Formula	Space group	System	Theory	Remark	Result
Si(110) covered by VPd₂	-	-	ML-r²SCAN	-	interface energy -0.83 J/m²
RbNaHgSe2	P3m1	-	ML-r2SCAN+rVV10	-	hole mass 1.07 m_e
Ag₃Ca(100) slab	Pmmn, orthorhombic	-	ML-r²SCAN	-	work function 3.45 eV
BaHf0.5Ge0.5O3/PbHfS3 on YInO3(001)	-	-	an ML model of a dielectric-dependent hybrid + spin-orbit coupling	this method failed a lab check	electron barrier from the first layer into the second -2.28 eV
amorphous Al56Y26Sc18 oxynitride with 7% N	-	-	ML-r2SCAN+rVV10	a learned potential made the glass	Young's modulus 131 GPa
CsFe₄Te₄	Cmmm, orthorhombic	-	ML-r²SCAN	-	estimated band gap 0.15 eV
BaSn2Au2O8	I41/a	(112) surface, from the bulk band edges	ML-HSE	-	ionization potential 7.56 eV
TiO₂(100) (P4₂/mnm) on a cubic ScNiSb(110) substrate	-	-	ML-r2SCAN+rVV10 with HSE06 band edges	-	valence offset (film less substrate) -3.03 eV